Machine-learning estimates, not calculations

Compound, Symmetry, Case, Functional, Result
α-Al2O3, -, +1 state of interstitial Ni, ML-predicted r2SCAN, energy barrier for diffusion (excluding formation) 2.08 eV
Cu2O, Pn-3m, "mobile interstitial K with charge +1, cuprite", ML-predicted r2SCAN, migration barrier 0.23 eV
"hafnon, HfSiO4", -, -1 state of substitutional Ga on the O sublattice diffusing with a O vacancy, surrogate HSE06, activation energy for migration 3.66 eV
rhombohedral LiTaO3, -, "interstitial Ru atoms, q = +4", ML-estimated HSE06, energy barrier for diffusion (excluding formation) 3 eV